Estimates for ideal, clean interfaces

Co2Si-type Ni2Si(100)/CuPd(110) interface by ML-estimated r2SCAN+rVV10 (remark: this method has passed no lab check, and failed one on pairs that react) → interface separation energy 3.56 J m-2